- BaF2 [Fm-3m], interstitial H: ML-DD-RSH-CAM (remark: further charges may be stable) transition level above valence band (+1/0) 7.8 eV
- Ga2Bi2Sb2O9 [Ima2]: ML-r2SCAN+U (remark: without LO-TO splitting) top optical phonon 767 cm⁻¹
- MgFe6Mo [P4nc], (100) facet: an ML model of the study of adsorption in HSE06+D4 (starting from r2SCAN's structures) adsorption energy of OH by HSE06+D4 -1.6 eV
- CsRbSiTe3 [P21/c]: ML-hybrid DFT (HSE06) electronic permittivity 4.5
- TcAg2In8 [Cmmm]: ML-DFT (r2SCAN) shear modulus 23 GPa
- Nb2CoAl3 [P4332]: ML-DFT (r2SCAN) energy of formation -0.5 eV per atom
- P63/mmc Mo2GaC(10-12) on a Cmc21 aluminum tetraoxycarbide (010) substrate, coincidence cell 2: ML-r2SCAN+rVV10 with HSE06 band edges (remark: this method failed a lab check) electron barrier 1.7 eV
- Sr0.5Pb0.5TiO3/La0.5Bi0.5ScO3 (substrate: LaInO3(001)): an ML model of a dielectric-dependent hybrid with spin–orbit coupling (remark: this method failed a lab check) hole barrier from the first layer into the second 0.3 eV
- NaNi3O6 [I41/amd], Ni_i, in the growth that favours it most: ML-r2SCAN with HSE06 band edges (remark: further charges may be stable) formation energy with Fermi level in mid gap 1.1 eV
- interface between magnesium diboride and cadmium sulfide (000-1): ML-DFT (r2SCAN) interface energy -0.3 J/m²
- titanium aluminide (101)/dimolybdenum carbide (110) (ζ-Fe2N type): ML-r2SCAN+rVV10 (remark: this method failed a lab check) work of separation 4.2 J/m²
- Zr2Mn2In3Cu3Ge2 [Pmmn]: ML-DFT (r2SCAN) shear modulus 55 GPa
- YCu4AsSe4 [P21]: ML-DFT (r2SCAN) bulk modulus 70 GPa
- Cu with Sb in solid solution (400 K): ML-DFT (r2SCAN) free energy of segregation to grain boundaries -0.8 eV
- In0.375Ga0.625As0.8125Sb0.1875/InAsP (P fraction 0.5625) (substrate: InAs(001)): ML-HSE06 with spin–orbit coupling (remark: this method failed a lab check) hole barrier from the first layer into the second 0.4 eV
- CuCoO3 [R-3], neutral O vacancy, O-rich: ML-DFT (r2SCAN) defect formation energy 2.3 eV
- CaCN2 [P63/mmc], (10-11) facet, from the bulk band edges: ML-hybrid DFT (HSE06) ionization potential 5.1 eV
- Mg2BeZn3Cd6Te12 [P-4m2], Te_i, in the growth that favours it most: ML-r2SCAN+rVV10 with HSE06 band edges (remark: further charges may be stable) formation energy with Fermi level in mid gap 1.6 eV
- H26C18BrNO20 [P-1]: ML-r2SCAN+U, with HSE06's ε∞ static permittivity 4.9
- interface between Nb6C5 and aluminum antimonide (001): ML-DFT (r2SCAN) interface energy 1.4 J/m²
- CuSn2O3 [P21/c], (101) facet: ML-r2SCAN+rVV10 surface energy 0.4 J/m²
- ScTe4Cl6 [P-1]: ML-r2SCAN+rVV10 hole mass 2.6 m_e
- CaGdCuSe2S [Cmcm]: ML-hybrid DFT (HSE06) electronic permittivity 6.7
- aluminum arsenide/In0.625Al0.25Ga0.125P (substrate: GaAs0.5625P0.4375(001)): ML-HSE06 with spin–orbit coupling (remark: this method failed a lab check) electron barrier from the first layer into the second 0.2 eV
- Ba2MgWO6 [Fm-3m], vanadium at the tungsten position: ML-r2SCAN with HSE06 band edges (remark: further charges may be stable) transition level above valence band (0/-1) 1.2 eV
- HfGeSi [Cmcm]: ML-DFT (r2SCAN) plasma frequency 3.9 eV
- Cs2C9 [P6/mmm], migration of the carbon interstitial, path: the easiest: ML-r2SCAN on a learned potential's paths migration barrier 0.9 eV
- amorphous Si50Al50 oxide: ML-DFT (r2SCAN) (remark: a learned potential made the glass) formation energy -3.0 eV/atom
- ZrNi4As2 [P42/mnm], (211) facet: ML-DFT (r2SCAN) surface energy 1.5 J/m²
- amorphous Zr40Al31Ta29 oxide: ML-r2SCAN+rVV10 (remark: a learned potential made the glass) formation energy -3.3 eV/atom
- Ba2AlGeO6 [Fm-3m]: ML-DFT (r2SCAN) estimated band gap 0.0 eV
- lead(001)/barium oxide (001) (rock salt type): ML-r2SCAN+rVV10 with HSE06 band edges electron barrier 1.4 eV